ML estimates for real and hypothetical materials

Crystal, Space group, System, Theory, Remark, Result
BiZnCs, "P4/nmm, No. 129", (100) slab, ML-DFT-PBEsol, -, specific surface energy 0.26 J/m²
Fm-3m SrO (100)/Cmcm Ta3N5 (110) interface, -, -, ML-r2SCAN+rVV10 with HSE06 band edges, -, VBO (SrO − Ta3N5) -1.40 eV
Pd9OsAl8HfLa3, "I-42m, No. 121", -, ML-DFT (r2SCAN), -, bulk modulus B_0 118 GPa
a-Co86Mo6N8 (at.%), -, -, ML-DFT (r2SCAN), a learned potential made the glass, mass density 8.77 g cm⁻³
Cd2HgO3, "R-3m, No. 166", La_Hg defect, ML-hybrid DFT (HSE06), further charges may be stable, charge-state transition level (1+/0) referenced to the VBM 1.24 eV
TiN (100)/1L-HfSe2 junction, -, -, ML-r2SCAN+rVV10 with HSE06 band edges, this method failed a lab check, n-type Schottky barrier height 0.14 eV
Ti3AlN4, "Pm-3m, No. 221", -, ML-r2SCAN+rVV10, -, estimated bandgap energy 0.00 eV
amorphous Hf58Si31Nb11 oxide, -, -, ML-r2SCAN with HSE06's shift, a learned potential made the glass; this method failed a lab check, estimated Tauc gap energy E_T 4.60 eV
"junction between β-(AlxGa1−x)2O3 (x = 0.75) and β-(AlxGa1−x)2O3 (x = 0.625), pseudomorphic on β-Al0.5Ga1.5O3(001)", -, -, an ML model of a dielectric-dependent hybrid + SOC, this method failed a lab check, VBO (β-Al1.5Ga0.5O3 − β-Al1.25Ga0.75O3) -0.08 eV
ZnSe, P63mc, F on Se's site, "an ML model of the study of a defect (r2SCAN, against HSE06's band edges)", further charges may be stable, "E_form (mid-gap Fermi level, growth conditions favoring the defect) 1.18 eV"
LuTaMn3CoC6, P-62m, -, ML-DFT (r2SCAN), -, E_form -0.12 eV per atom
Al (110)/1L-PdSe2 junction, -, -, ML-r2SCAN+rVV10, -, work per unit area to rigidly separate the interface 1.99 J/m²
VN (100)/1L-GeS junction, -, -, ML-r2SCAN+rVV10 with HSE06 band edges, this method failed a lab check, n-type Schottky barrier height 0.52 eV
stack with a mixed oxide of gallium (75%) and promethium (25%) between amorphous SiO2 and amorphous HfO2, -, -, ML-DFT (r2SCAN), a learned potential made the glass; this method failed a lab check; the HfO2 is largely crystalline, ΔVt -0.101 V
Zn4Ag7NaSe4S4, "P3m1, No. 156", -, ML-DFT (r2SCAN), -, static dielectric constant ε_0 13.0
Ta (111)/1L-WSSe (S side down) junction, -, -, ML-r2SCAN+rVV10 with HSE06 band edges, this method failed a lab check, n-type Schottky barrier height 0.69 eV
TbLiO2, "Pnma, No. 62", -, ML-hybrid DFT (HSE06), 4f levels left out, estimated bandgap energy 6.10 eV
β-In0.25Ga1.75O3/β-Al1.5In0.5O3 on β-Al0.75In0.25GaO3(001), -, -, an ML model of a dielectric-dependent hybrid + SOC, this method failed a lab check, CBO (β-Al1.5In0.5O3 − β-In0.25Ga1.75O3) 0.96 eV
CuZn (110) coating on W2C (101), -, -, ML-r2SCAN+rVV10, this method failed a lab check, work of separation 3.18 J/m²
Si15O8Sb14, "Cmc2_1, No. 36", (100) slab, ML-DFT (r2SCAN), -, valence band maximum below the vacuum level 4.85 eV
Cd (0001) coating on Mo-ended Mo3Si (001), -, -, ML-r2SCAN+rVV10, this method failed a lab check, work of separation 2.20 J/m²
Sr2YTe3, C2/m, (131) surface, an ML model of the study of adsorption in HSE06+D4 (starting from r2SCAN's structures), -, hydrogen adsorption energy E_ads at the HSE06-D4 level 0.04 eV
Ta2PdO7, "Pnna, No. 52", -, ML-hybrid DFT (HSE06), -, ε_∞ 5.94
Zn2Au2MgY, "P-3m1, No. 164", (10-12) slab, an ML model of the study of adsorption in HSE06 (starting from r2SCAN's structures), -, H2O adsorption energy (HSE06) -0.73 eV
"a-Bi2O3–MgO (48.1 mol% Bi2O3, 51.9 mol% MgO)", -, -, ML-r2SCAN+rVV10, a learned potential made the glass, mass density 7.23 g cm⁻³
Ga4Ta11, "P2/m, No. 10", -, ML-DFT (r2SCAN), -, estimated bandgap energy 0.00 eV
amorphous Si87Ba7B4Zr2 oxynitride with 22% N, -, -, ML-r2SCAN+rVV10, a learned potential made the glass, mass density 2.73 g cm⁻³
a-Te0.64Sc0.19La0.17O1.58N0.16, -, -, ML-DFT (r2SCAN), a learned potential made the glass, estimated band gap E_g including band-tail states 2.52 eV
Al2BiSe4, "P4/nnc, No. 126", "F_Se defect, in the growth that favours it most", ML-r2SCAN+rVV10 with HSE06 band edges, further charges may be stable, formation energy ΔE_f with the Fermi level at the center of the bandgap 1.37 eV
cadmium gallium selenide (CdGa2Se4), "R3, No. 146", -, ML-hybrid DFT (HSE06), -, ε_∞ 6.27
calcium nitride fluoride (Ca2NF), "Fd-3m, No. 227", S_F defect, ML-r2SCAN with HSE06 band edges, further charges may be stable, charge-state transition level (0/1−) referenced to the VBM 0.71 eV
YZn on GaSb(110), -, -, ML-r2SCAN with HSE06 band edges, this method failed a lab check, n-type Schottky barrier height 0.24 eV